Values estimated by a neural network for possibly hypothetical materials

ML-r2SCAN predicts that the (111̄) surface of RbLuO₂ (rubidium lutetium oxide) (space group C2/c, monoclinic) (from the bulk band edges) has an electron affinity (EA) of -0.29 eV.
ML-r2SCAN gives the CN₄Sc₃ (121) surface (space group P2/c, monoclinic) (from the bulk band edges) an electron affinity (EA) of 2.69 eV.
ML-r2SCAN+rVV10 gives the ClFr₅Te₂ (11̄1) surface (space group P1̄, triclinic) (from the bulk band edges) an electron affinity (EA) of 1.28 eV.
ML-HSE06 predicts that the (001) surface of KSc₃O₅ (potassium scandium oxide) (space group P2₁/m, monoclinic) (from the bulk band edges) has an electron affinity (EA) of -0.06 eV.
ML-r2SCAN gives the BiMg₂O₆Sb (022̄1) surface (space group R3, rhombohedral) (from the bulk band edges) an electron affinity (EA) of 2.97 eV.
ML-HSE06 predicts that the Cr₂La₄O₁₃Se₈Zr₂ (100) surface (space group Pbcn, orthorhombic) (from the bulk band edges) has an electron affinity (EA) of 3.31 eV.
ML-r2SCAN predicts that the (001) surface of CuPa3O8 (space group P21/c) (from the bulk band edges) has an electron affinity (EA) of 4.07 eV.
ML-r2SCAN predicts that the (101) surface of AgK2PSe4 (space group I-42m) (from the bulk band edges) has an electron affinity (EA) of 2.61 eV.
ML-HSE06 predicts that the (100) surface of Zn2Ge2SbAs3 (space group C2) (from the bulk band edges) has an electron affinity (EA) of 4.31 eV.
ML-HSE06 predicts that the (100) surface of Sr₆PdO₈ (strontium palladium oxide) (space group Fm3̄m, cubic) (from the bulk band edges) has an electron affinity (EA) of 1.80 eV.
ML-HSE06 gives the (100) surface of SrTe₃ (strontium telluride) (space group P4̄2₁m, tetragonal) (from the bulk band edges) an electron affinity (EA) of 4.33 eV.
ML-r2SCAN predicts that the ordered K₀.₇₅Na₀.₂₅Si (101) surface (space group Pnma, orthorhombic) (from the bulk band edges) has an electron affinity (EA) of 1.06 eV.
ML-r2SCAN+rVV10 gives the (10-10) surface of F3P (space group P63/mmc) (from the bulk band edges) an electron affinity (EA) of 2.19 eV.
ML-r2SCAN+U predicts that the (010) surface of LiInF₅ (lithium indium fluoride) (space group P2₁/c, monoclinic) (from the bulk band edges) has an electron affinity (EA) of 7.22 eV.
ML-HSE06 gives the (011) surface of Mn3V9Cl5O8F15 (space group Immm) (from the bulk band edges) an electron affinity (EA) of 4.61 eV.
ML-r2SCAN+U predicts that the (111) surface of MnVNbO₆ (manganese vanadium niobium oxide) (space group Pbcn, orthorhombic) (from the bulk band edges) has an electron affinity (EA) of 4.96 eV.